Calculated results with some random noise added

Compound & Symmetry & Case & Method & Transition level above valence band (-1/-2) [eV] \\
\hline
monoclinic HfO2 & P21/c & La on Hf's site next to W on Hf's site & approximate HSE06 & 4.92 \\